Estimates, from a fitted model

# ML-estimated effective mass [m_e]; ML-estimated average volume per atom [Å³]
Sr0.2Ba0.8SnS3 0.64, 26
Ba0.98Ca0.02SeO3 1.53, 17.3
CdSb2S4 0.51, 24
As0.8P0.2 0.233, 22
KEuSb (potassium europium antimonide) 0.332, 37
Cd1.45In1.05Sc0.05Sn0.45O4 0.203, 12.8
Fe0.8Sb4.2S7 0.74, 23
AlZn2InO5 (aluminum zinc indium oxide) 0.284, 11.4
yttrium sesquitelluride 0.388, 34
Te3P 0.306, 33
P3C6N5 1.83, 15.2
BaIn2Te4 (barium indium telluride) 0.267, 37
In3AlAs4 0.0501, 26
Ba2ScBiO5 (barium scandium bismuth oxide) 0.71, 17.0
Sr3In2P4 (strontium indium phosphide) 0.209, 27
Zn0.92Cd0.08Te (zinc cadmium telluride) 0.123, 28
Ta2Sm2O7F2 (C2/m) 1.71, 13.3
BiTeF 0.227, 26
Pb0.15Sn0.85Se (lead tin selenide) 0.119, 27
Pb0.96Eu0.04Te (lead europium telluride) 0.062, 33
Ba5Bi3 intermetallic 0.176, 44
NaTaS3 (sodium tantalum sulfide) 0.70, 21
strontium nitride 0.258, 23
ErGaZnO4 (erbium gallium zinc oxide) 0.344, 12.3